Estimates for ideal, clean interfaces

Calculations on Fm-3m NiSi2(110) on Pnma LaCrO3(110) with ML-r2SCAN+rVV10 (remark: this method failed a lab check: work of separation) yield an interface separation energy of 0.9 J/m2.